ML estimates for known or invented materials (not simulated directly).

Calculations on P-6m2 GaSe(0001) on P4/nmm PrOCl(001) with ML-r2SCAN+rVV10 with HSE06 band edges (remark: 4f levels left out) yield a valence band offset ΔE$_v$ (positive if lower in PrOCl) of 2.49 eV.
With ML-DFT (r2SCAN), we obtain for a (21-30)-oriented surface of lutetium copper silicide LuCuSi (P6$_3$mc) a surface energy σ of 1.76 J/m2.